Within ML-r²SCAN+rVV10 with HSE06 band edges, ScPO4(100) with an Au(001) overlayer is found to have an electron barrier of 2.48 eV.